Estimates, from a fitted model

Columns: ML-estimated highest phonon frequency ω_max [cm⁻¹]; ML-estimated thermal conductivity [W/(m K)]; ML-estimated Debye temperature [K]; ML-estimated coefficient of linear thermal expansion [10⁻⁶/K]
CePt₃B₀.₄₁Si₀.₅₉: 470, 12.0, 229, 10.2
Ba₂CoO₂Cl₂: 510, 1.80, 261, 18.5
YbPSe₄: 430, 1.50, 175, 13.4
bismuth molybdenum oxide Bi₂Mo₆O₂₁: 980, 1.57, 306, 11.0
CdB₂W: 760, 32.9, 431, 7.8
Tb2Ti1.2Sn0.8S2O5: 670, 2.30, 376, 8.6
Cs₃Na₃B₂P₂S₁₁: 900, 0.77, 197, 26.7
rubidium calcium fluoride RbCa₂F₅: 420, 2.38, 369, 21.6
K₂Pd(IBr₂)₂ (space group I4/mmm, tetragonal): 240, 0.69, 128, 41.6
AgCPO: 1900, 2.59, 195, 20.2
Er₀.₂Nd₀.₈OF: 540, 2.91, 380, 12.7
Rb3ZnH5: 1300, 1.62, 216, 28.5
rubidium silver ytterbium fluoride Rb₂AgYbF₆: 480, 1.45, 244, 16.3
Ca₂H₂Se₃: 2000, 2.08, 221, 17.5
Pr₁.₉Y₀.₁MnCoO₆: 630, 2.36, 412, 10.8
CrAg(TaS₃)₂: 430, 1.66, 251, 11.7